Approximate values from a learned model for materials that may not exist (not simulated directly):

ML-r2SCAN+SOC run on LaAg3Se2S [R-3] finished: r²SCAN energy gap with spin-orbit interaction = 1.2 eV
ML-r2SCAN+SOC run on CdAu2SnS4 [P-42c] finished: r²SCAN energy gap with spin-orbit interaction = 1.0 eV
ML-r2SCAN+SOC run on Be9Ca3Mo4N16 [P21] finished: r²SCAN energy gap with spin-orbit interaction = 2.5 eV
ML-r2SCAN+SOC run on SbOCl2 [C2/m] finished: r²SCAN energy gap with spin-orbit interaction = 1.9 eV